Estimates, from a fitted model

# ML-estimated Debye temperature Θ_D [K]; ML-estimated bulk modulus [GPa]; ML-estimated highest phonon frequency [cm-1]
Rh₁₇Se₁₅ = 308, 136, 247
Ag2CuI4 = 105, 17.8, 166
Sr₃GeN₃ = 373, 73, 640
YbZr3Fe2Ru6Pt2 = 300, 212, 294
TaInRe = 288, 177, 233
Re₃Ge₆.₆₂Ga₀.₃₈ = 430, 173, 288
Cu₈.₀₆Pd₁.₇₉₄Sn₀.₆₂₉₂Ga₂.₅₁₆₈ = 308, 131, 261
PrPt₁.₂₅Cu₀.₇₅ = 193, 104, 192